Surrogate-model predictions for possibly hypothetical materials:

The (02-21) surface plane of aluminum silver telluride (AlAgTe2) [P-3m1] was studied in ML-r2SCAN, where its specific surface energy equals 0.2 J m-2.
The (10-16) surface of Hg(SH)Br [P63mc] was studied in ML-r²SCAN+rVV10, where its specific surface energy equals 0.2 J m-2.
Within ML-r2SCAN, the (102) surface of Cs2Zn(N3)4 [Pca21] is found to have a specific surface energy of 0.1 J m-2.
Ge5Si11 (20-1) [Cm] was studied in ML-r2SCAN, where its specific surface energy equals 1.5 J m-2.
Zr4P4O3 (111) [Pnc2] was studied in ML-PBEsol, where its specific surface energy equals 1.0 J m-2.
Within ML-r2SCAN, the (001) surface of ScY2PtN [I4/mcm] is found to have a specific surface energy of 1.3 J m-2.
Within ML-r²SCAN+rVV10, the (112) surface plane of Nb3Au2In2 intermetallic [Immm] is found to have a specific surface energy of 1.7 J m-2.
Within ML-r2SCAN, the (230) surface plane of zinc telluride (ZnTe) [Pbca] is found to have a specific surface energy of 0.2 J m-2.
Within ML-r2SCAN, the (010) surface of Cu2TiS3 [Cmc21] is found to have a specific surface energy of 0.4 J m-2.
Within ML-r2SCAN, the (101) surface plane of magnesium cadmium oxide (Mg4CdO5) [C2/m] is found to have a specific surface energy of 0.9 J m-2.
Within ML-r2SCAN, the (110) surface of HfCu [P4/nmm] is found to have a specific surface energy of 1.9 J m-2.
The (01-12) surface plane of lanthanum carbide (La2C) [R-3m] was studied in ML-r²SCAN+rVV10, where its specific surface energy equals 0.7 J m-2.
The (101) surface of C11H13N3O3 [P21] was studied in ML-r²SCAN+rVV10, where its specific surface energy equals 0.1 J m-2.
The (11-20) surface plane of PuTaTiRu3 intermetallic [P-3m1] was studied in ML-r2SCAN, where its specific surface energy equals 2.1 J m-2.
The (11-20) surface plane of yttrium tungsten nitride (YWN3) [R3c] was studied in ML-r2SCAN, where its specific surface energy equals 1.5 J m-2.
Within ML-LDA, the (001) surface plane of zirconium sulfide (Zr3S2) [I4/mmm] is found to have a specific surface energy of 0.4 J m-2.
The (101) surface plane of barium terbium telluride (BaTb2Te4) [Pnma] was studied in ML-r2SCAN, where its specific surface energy equals 0.5 J m-2.
The (321) surface of SrAg9Cu2 [I41/amd] was studied in ML-PBEsol, where its specific surface energy equals 1.1 J m-2.
Within ML-r2SCAN, the (010) surface of Ti2Ta6ReSn3 [Cccm] is found to have a specific surface energy of 1.8 J m-2.
The (100) surface plane of yttrium iridium nitride (Y2IrN2) [I4/mmm] was studied in ML-r2SCAN, where its specific surface energy equals 1.4 J m-2.
Within ML-r2SCAN, Np2O2Cl4F (001) [Cmmm] is found to have a specific surface energy of 0.1 J m-2.
Se3AsGe2 (130) [Cmcm] was studied in ML-r²SCAN+rVV10, where its specific surface energy equals 0.3 J m-2.
The (130) surface plane of bismuth germanide (Bi5Ge) [C2/m] was studied in ML-r2SCAN, where its specific surface energy equals 0.3 J m-2.
The (11-23) surface plane of Ta5Ru2 intermetallic [P6/mmm] was studied in ML-r2SCAN, where its specific surface energy equals 3.0 J m-2.
Within ML-r²SCAN+rVV10, the (100) surface of Zn3Sb2Se6 [I-43m] is found to have a specific surface energy of 0.5 J m-2.
Within ML-r2SCAN, the (011) surface of Ta2Ge2SO11 [C2/c] is found to have a specific surface energy of 0.7 J m-2.
Within ML-r²SCAN+rVV10, LiAsSe2 (11-1) [Pm] is found to have a specific surface energy of 0.3 J m-2.
Within ML-r2SCAN, the (211) surface plane of barium rhodium protactinium oxide (Ba2RhPaO6) [Fm-3m] is found to have a specific surface energy of 1.5 J m-2.
Within ML-r2SCAN, AgNTe2 (131) [Cmmm] is found to have a specific surface energy of 0.1 J m-2.
The (02-21) surface of Sr5V8Ga2SnIr3O34 [P321] was studied in ML-r2SCAN, where its specific surface energy equals 0.9 J m-2.
The (001) surface plane of tetraarsenic triselenide (As4Se3) [Pnma] was studied in ML-r²SCAN+D4, where its specific surface energy equals 0.1 J m-2.
The (01-12) surface of AuScTe3 [R-3m] was studied in ML-r2SCAN, where its specific surface energy equals 0.2 J m-2.